| Compound | Symmetry | Theory | Result |
|---|---|---|---|
| Mg6Al6Ga5Ag4 | R-3m | ML-r2SCAN | density of states at the Fermi level 0.263 per eV per atom |
| Ca6Si2Sn8GeP4 | P-3m1 | ML-r2SCAN | lateral contraction ratio ν 0.259 |